Neural-network predictions for possibly hypothetical materials (not simulated directly):

Q: What does ML-r2SCAN meta-GGA give for CdSc₂S₄ thiospinel?
A: The effective hole mass is 0.87 m_0.

Q: What does ML-r2SCAN+rVV10 give for Co4H8ClCuOS [P21/c]?
A: The effective hole mass is 5.0 m_0.

Task: estimate the ML-r2SCAN+rVV10, without spin-orbit coupling, averaged at 300 K, over all directions result for Ac₂ZrP₂N₆ [R3̄m].
Answer: mean hole effective mass m_h* 0.73 m_0

Q: What does ML-r2SCAN+U give for SrLaFeMoO₆ [P4̄2c]?
A: The effective hole mass is 2.35 m_0.

Task: estimate the ML-r2SCAN+rVV10 result for C₇H₈BFO₃ [P1̄].
Answer: effective hole mass 5.6 m_0

Task: estimate the ML-r2SCAN meta-GGA result for LiTl4F5 [P-1].
Answer: effective hole mass 1.49 m_0

Q: What does ML-r2SCAN+rVV10 give for In2O(TeO3)2 [Pba2]?
A: The effective hole mass is 3.6 m_0.

Task: estimate the ML-r2SCAN meta-GGA result for CsHfCrSnSe₆ [I4₁/amd].
Answer: effective hole mass 1.26 m_0

Task: estimate the ML-r2SCAN meta-GGA result for Ce₂(GeN₂)₃ [P6₂22].
Answer: effective hole mass 26.5 m_0

Task: estimate the ML-r2SCAN meta-GGA result for BiAgHfS₄ [Imma].
Answer: effective hole mass 0.64 m_0

Task: estimate the ML-r2SCAN meta-GGA result for RbB(SO₄)₂ [P2/c].
Answer: effective hole mass 12.9 m_0

Task: estimate the ML-r2SCAN meta-GGA result for Sr₅BaO₆ [C2/m].
Answer: effective hole mass 1.62 m_0